# Approximate values from a learned model for materials that may not exist

formula	symmetry	system	theory	remark	result
PtCu2Ga2	C2/m	neutral Ga vacancy, Ga-rich	ML-r2SCAN meta-GGA	-	E_f 1.12 eV
film of RuAs2(001) [Pnnm] on LaMg3(111) [Fm-3m]	-	-	ML-r²SCAN+rVV10	this method failed a lab check	work of separation per unit area 3.00 J/m²
Tl2Ag2ThS4	C2/m, monoclinic	-	ML-r2SCAN meta-GGA	-	m_h* 1.05 mₑ
bilayer TcPd2S2	-	-	ML-r²SCAN+rVV10	this method failed a lab check	separation energy per unit area 0.445 J/m²
PbI2 monolayer contacted by Pb(100)	-	-	ML-r²SCAN+rVV10	-	energy per unit area to separate the interface into unrelaxed slabs 0.22 J/m²
GaAs	P63mc	Sc on Ga's site, in the growth that favours it most	ML-r²SCAN with HSE06 band edges	further charges may be stable	defect formation energy at mid-gap 1.59 eV
Y2Rh5Ga2Bi	P4/mbm, tetragonal	-	ML-r2SCAN meta-GGA	-	incompressibility 146 GPa
BaMgAu10	P-3m1, trigonal	-	ML-r2SCAN meta-GGA	-	predicted bandgap 0.00 eV
HfWMn4	P63mc, hexagonal	(10-10)-oriented surface	ML-DFT (PBEsol)	-	electron work function 4.12 eV
amorphous SiO2/HfO2 with an oxide layer of 50% V and 50% Sn	-	-	ML-r2SCAN meta-GGA	a learned potential made the glass; this method failed a lab check; the HfO2 is largely crystalline	ΔVt -0.136 V
Ti2CBi2	R-3m, rhombohedral	(01-15)-oriented surface	ML-r2SCAN meta-GGA	-	surface energy 0.55 J/m²
film of Ca2ZnN2(001) [I4/mmm] on Zr3GeO8(001) [I-42m]	-	-	ML-r²SCAN+rVV10	this method failed a lab check	work of separation per unit area 1.34 J/m²